Surrogate-model predictions

estimated r2SCAN+rVV10 predicts that tetragonal ZnGa2S4(100) covered by orthorhombic InI(010) has a W_sep of 0.23 J/m^2.
estimated r2SCAN+rVV10 gives P6/mmm LaGa2(0001) on P63mc MoN(10-11) a W_sep of 2.89 J/m^2.